Properties predicted by machine learning for real and hypothetical materials (not calculations):

Q: What does ML-r2SCAN+U give for monoclinic CoNiO6W2 (space group C2)?
A: The mh is 5.0 m_0.

Q: What does ML-DFT (r2SCAN) give for an isolated Mn solute atom in cubic Au (space group Fm-3m)?
A: The solution enthalpy referenced to the pure solute element is -0.88 eV.

Q: What does ML-DFT (r2SCAN) give for a neutral S vacancy (V_{S}) in orthorhombic AcSTe2 (space group Cmcm) (S-rich)?
A: The formation energy E_f is 3.44 eV.

Q: What does ML-r2SCAN+rVV10 give for glassy Sb39Ga34S27 (remark: a learned potential made the glass)?
A: The material density is 5.00 g/cm^3.

Q: What does ML-DFT (r2SCAN) give for HfCu2Ga5 (space group I4/mmm)?
A: The modulus of elasticity in shear is 53 GPa.

Task: estimate the ML-RPBE result for orthorhombic Bi3GeTi2(211) (space group Amm2).
Answer: O adsorption energy (RPBE) -1.47 eV

Task: estimate the ML-DFT (r2SCAN) result for tetragonal ordered InRe3Te0.5Se0.5As5(110) (space group P4mm).
Answer: E_surf 1.15 J/m2

Q: What does ML-r2SCAN+U and HSE06 give for orthorhombic O11PSi4V (space group P212121)?
A: The static dielectric constant κ is 4.58.

Q: What does ML-hybrid DFT (HSE06) give for NaGaCr4S8 (space group F-43m)?
A: The estimated energy band gap is 1.88 eV.

Q: What does ML-r2SCAN on a learned potential's paths give for Ga vacancy migration in tetragonal ordered Mg0.5Zn0.5Ga12Ag5 (space group P4/mmm) (path: the easiest)?
A: The Em is 0.40 eV.

Q: What does ML-r2SCAN+U give for monoclinic GeO4Ru (space group P21/c) (remark: without LO-TO splitting)?
A: The highest Γ-point phonon frequency is 790 1/cm.

Task: estimate the ML-r2SCAN with HSE06 band edges result for a ZrPt3/ZnTe(001) Schottky junction (remark: this method failed a lab check).
Answer: n-SBH 1.31 eV

Q: What does ML-DFT (r2SCAN) give for monoclinic ClLuO3Ti(100) (space group C2/m)?
A: The E_surf is 0.35 J/m2.

Task: estimate the ML-r2SCAN with HSE06 band edges result for an YIr/4H-SiC(000-1) Schottky junction (remark: this method failed a lab check).
Answer: n-SBH 1.80 eV

Task: estimate the ML-r2SCAN+rVV10 with HSE06 band edges result for the AlInP2(112) [P-4m2] [zincblende (110)]/LuNiSb(110) [F-43m] heterointerface.
Answer: hole barrier from AlInP2 into LuNiSb -1.08 eV

Task: estimate the ML-r2SCAN+rVV10 result for YH2(111) [Fm-3m] covered by NiAl(110) [Pm-3m] (remark: this method failed a lab check).
Answer: work of separation 1.96 J/m2